Neural-network predictions for materials that may not exist

ML-r2SCAN+rVV10 with HSE06 band edges run on Fm-3m BaSe(100) on P63mc CdS(0001)A finished: valence offset (film less substrate) = 0.2 eV
ML-HSE06 run on YTiNbO6 (P212121) finished: estimated band gap = 4.9 eV
ML-r2SCAN run on tetragonal RaY2PdO5 (No. 127) finished: mean electron effective mass = 5 m_e
ML-r2SCAN run on orthorhombic TbYC2 (No. 62) finished: bulk modulus = 108 GPa
ML-r2SCAN+rVV10 run on I41/a CaWO4(001) on I-42m Zr3GeO8(001) (remark: this method failed a lab check) finished: work of separation = 2.1 J/m²
ML-r2SCAN+rVV10 run on Co(0001) on TiN(001) (rock salt structure) (remark: this method failed a lab check) finished: work of separation = 2.5 J/m²
an ML model of a learned potential run on non-crystalline silicon-antimony-selenium-sulfur (49 at.% Si, 5 at.% Sb, 37 at.% Se and 9 at.% S) finished: density = 3.2 g/cm³
ML-r2SCAN run on Yb3Ge5/AlGaN2(0001) Schottky junction finished: interface energy = 1.4 J/m²
ML-r2SCAN+rVV10 with HSE06 band edges run on cubic HfO2(110) with a Li3Sb(111) overlayer finished: valence offset (film less substrate) = 4.0 eV
ML-r2SCAN run on BaCuScO3 (Cmcm), (011) surface, from the bulk band edges finished: ionization energy = 3.5 eV
ML-r2SCAN+rVV10 run on non-crystalline nickel-antimony-selenium (24 at.% Ni, 16 at.% Sb and 60 at.% Se) (remark: a learned potential made the glass) finished: density = 5.2 g/cm³
ML-r2SCAN+U run on triclinic Ba3In3Ni2Ag2F21 (No. 2) finished: hole mass = 25 m_e